Task: estimate the ML-r²SCAN with HSE06's shift result for a-Sr–Al–Hf–Ti–O (20.5 at.% Sr, 15.4 at.% Al, 3.4 at.% Hf, 3.4 at.% Ti and 57.3 at.% O) (remark: a learned potential made the glass; this method failed a lab check).
Answer: estimated Tauc gap 4.92 eV

Q: What does ML-r²SCAN with HSE06's shift give for a-Al–Y–O (38 at.% Al, 2 at.% Y and 60 at.% O) (remark: a learned potential made the glass; this method failed a lab check)?
A: The estimated Tauc gap is 5.70 eV.

Task: estimate the ML-r²SCAN with HSE06's shift result for a-Ti–Pb–O (30.3 at.% Ti, 4.5 at.% Pb and 65.2 at.% O) (remark: a learned potential made the glass; this method failed a lab check).
Answer: estimated Tauc gap 3.79 eV

Task: estimate the ML-r²SCAN with HSE06's shift result for amorphous Ta32Ge27S17Te24 (remark: a learned potential made the glass; this method failed a lab check).
Answer: estimated Tauc gap 1.63 eV

Q: What does ML-r²SCAN with HSE06's shift give for amorphous Sb33Ge11Se56 (remark: a learned potential made the glass; this method failed a lab check)?
A: The estimated Tauc gap is 1.20 eV.

Q: What does ML-r²SCAN with HSE06's shift give for a-Hf–Sn–Ti–W–O (16 at.% Hf, 6.7 at.% Sn, 5.1 at.% Ti, 4.2 at.% W and 68.1 at.% O) (remark: a learned potential made the glass; this method failed a lab check)?
A: The estimated Tauc gap is 4.04 eV.

Q: What does ML-r²SCAN with HSE06's shift give for amorphous Sn57Zn30Al10Ga3 oxide (remark: a learned potential made the glass; this method failed a lab check)?
A: The estimated Tauc gap is 2.37 eV.

Q: What does ML-r²SCAN with HSE06's shift give for a-Si–Al–Hf–O (16.6 at.% Si, 16.2 at.% Al, 3.2 at.% Hf and 64 at.% O) (remark: a learned potential made the glass; this method failed a lab check)?
A: The estimated Tauc gap is 6.27 eV.

Q: What does ML-r²SCAN with HSE06's shift give for a-AsSbTe (atomic ratio As:Sb:Te = 7:74:19) (remark: a learned potential made the glass; this method failed a lab check)?
A: The estimated Tauc gap is 0.27 eV.

Task: estimate the ML-r²SCAN with HSE06's shift result for a-SnAsTeSe (atomic ratio Sn:As:Te:Se = 9:7:19:65) (remark: a learned potential made the glass; this method failed a lab check).
Answer: estimated Tauc gap 1.05 eV

Task: estimate the ML-r²SCAN with HSE06's shift result for amorphous La36Al25Cu20Hf19 oxynitride with 64% N (remark: a learned potential made the glass; this method failed a lab check).
Answer: estimated Tauc gap 2.99 eV

Task: estimate the ML-r²SCAN with HSE06's shift result for a-GeSeS (atomic ratio Ge:Se:S = 19:26:55) (remark: a learned potential made the glass; this method failed a lab check).
Answer: estimated Tauc gap 2.13 eV